Rough figures, taken from calculations and perturbed at random.

Here the partitioning energy (bulk Ge minus bulk Si) for H as an interstitial at the interface of Ge on Si(111) (1.95×10¹⁴ per cm²) is given by approximate r²SCAN as about 0.02 eV.
If approximate HSE is used for the fluorine-carbon pair (F_O–C_O) in polar orthorhombic HfO2 (Pca21), the resulting metastable charge-state transition level (+3/+2) under the CBM is 3.34 eV.
Evaluating the partitioning energy (bulk Ge minus bulk Si) for Te replacing Ge or Si at the interface between Ge and the Si(001) substrate (1.69 x 10^14 cm^-2) with approximate HSE gives about 0.11 eV.
The predicted valence-band edge of GaAs above that of AlP0.6875Sb0.3125 for GaAs/AlP0.6875Sb0.3125 on GaAs(110), using approximate HSE06 + SOC, is about 0.25 eV.
The entry for orthorhombic PdS2 (001)/orthorhombic Na3AgO2 (001) records the approximate r²SCAN+rVV10 with HSE06 band edges valence-band edge of PdS2 above that of Na3AgO2 as -0.12 eV.
Evaluating the E_seg,min for the Br impurity in Mo at T = 850 K with approximate r²SCAN gives about -2.24 eV.
In the approximate r²SCAN description of the vacancy-magnesium pair (V_O–Mg_Hf) in monoclinic HfO2 (P21/c) (remark: the host may rearrange around Mg_Hf–v_O(+2)), the metastable charge-state transition level (+2/+1) referenced to the VBM is 0.29 eV.
The migration barrier Em in the [0 1 0] direction for Ru_i diffusion in Al2O3 (C2/m, θ-phase, 1+ charge state, unpaired electrons: 1), according to approximate HSE, is 1.2 eV.
Approximate r²SCAN+rVV10 with HSE06 band edges puts the Schottky barrier Φn for cubic HfN (100) on fluorite CaF2 (111) (remark: this method failed a lab check: a barrier's change between two metals on one substrate) at 1.47 eV.
